Approximate values: calculated results with some random noise added.

When diffusion of interstitial nitrogen in bulk 2H-Se₂W (P6₃/mmc, -1 charge state) is treated with approximate HSE06 hybrid DFT, the E_mig within the (0 0 1) plane is about 2.6 eV.
In approximate r2SCAN meta-GGA, the E_mig within the (0 0 1) plane associated with diffusion of interstitial calcium in ordered zinc blende As₂GaIn (P4̄m2, +2 charge state) is about 1.06 eV.
Estimated energy barrier for migration along [0 1 0] for In migration by the vacancy mechanism in TiO2 (I41/amd, anatase, on Ti's site, paired with a vacancy of Ti, charge -5) (remark: The guest and the vacancy have formal charges of one sign, so they may repel, and be kept together only by the definition) (approximate HSE06 hybrid DFT): 1.5 eV.
Evaluating the migration barrier in all three dimensions for Pd migration by the vacancy mechanism in Au (Fm-3m, fcc, on Au's site, paired with a vacancy of Au) with approximate r2SCAN meta-GGA gives 0.97 eV.
The energy barrier for migration along [0 0 1] that approximate r2SCAN meta-GGA assigns to diffusion of interstitial sulfur in rutile O₂Sn (P4₂/mnm, +2 charge state) is about 1.08 eV.
With the approximate r2SCAN meta-GGA functional, the migration barrier in all three dimensions for diffusion of interstitial helium in GaP (neutral) works out to about 0.90 eV.
Modelling diffusion of interstitial antimony in hexagonal BN (P6₃/mmc, -1 charge state) (remark: The lowest form's or the saddle's largest moves, in the smaller cell and then in HSE06, add up to over 0.8 Å, so HSE06's value is less sure) with approximate r2SCAN meta-GGA, one finds that the E_mig within the (0 0 1) plane is about 0.2 eV.
The approximate HSE06 hybrid DFT prediction for the energy barrier for migration along [0 0 1] of diffusion of interstitial arsenic in orthorhombic N₂OSi₂ (Cmc2₁, +1 charge state) (remark: At the highest saddle the closed shell isn't the lowest electronic state; If the spin changes on the way, to 2 unpaired electrons, the barrier in r2SCAN could be as low as 0.53 eV; If the spin changes on the way, to 2 unpaired electrons, the barrier in HSE06 could be as low as 0.58 eV) is 0.65 eV.
Checked the approximate r2SCAN meta-GGA E_mig within the (0 0 1) plane for diffusion of interstitial cobalt in bulk 2H-S₂W (P6₃/mmc, +1 charge state, unpaired electrons: 2) and got about 0.5 eV.
Density functional theory with approximate r2SCAN meta-GGA puts the energy barrier for migration along [0 1 0] for diffusion of nickel-site zinc via nickel vacancies in orthorhombic NiSi (Pnma) at about 1.86 eV.
We consider P migration by the interstitial mechanism in BN (F-43m, zinc-blende, charge -1) (remark: The r2SCAN search in the smaller supercell gave a path whose top lies 0.3 eV above this path's highest saddle in that same cell), for which the approximate HSE06 hybrid DFT migration barrier in all three dimensions is about 5.93 eV.
Estimated migration barrier in all three dimensions for diffusion of interstitial silicon in fluorite-type CaF₂ (Fm3̄m, +4 charge state) (remark: 8 of the search's elastic bands or relaxations gave no result, which could hide a lower path; r2SCAN's barrier changed by -0.53 eV from the smaller supercell to the larger, so it may not be converged in the cell's size; Not every hop of the path was converged in the final supercell; The lowest form's or the saddle's largest moves, in the smaller cell and then in HSE06, add up to over 0.8 Å, so HSE06's value is less sure) (approximate HSE06 hybrid DFT): 2.1 eV.
Note that the approximate r2SCAN meta-GGA migration barrier in all three dimensions for diffusion of tungsten-site cobalt via tungsten vacancies in W is about 1.59 eV.
For the migration barrier in all three dimensions of diffusion of interstitial palladium in TeZn (neutral), approximate HSE06 hybrid DFT yields about 0.49 eV.
For diffusion of interstitial zirconium in rutile O₂Ti (P4₂/mnm, +4 charge state) (remark: In r2SCAN a form with the displaced host atom further from the guest, or the host further rearranged, lies up to 0.5 eV below the lowest compact form), the energy barrier for migration along [0 0 1] at the approximate r2SCAN meta-GGA level of theory is about 1.6 eV.
The table lists the approximate r2SCAN meta-GGA energy barrier for migration along [1 0 0] for diffusion of interstitial arsenic in polar orthorhombic HfO₂ (Pca2₁, -1 charge state) as about 0.44 eV.
